Machine-learning estimates:

ML-r2SCAN+rVV10 predicts that bilayer AlOBr (remark: this method failed a lab check) has a work of adhesion (W_ad) of 0.224 J/m^2.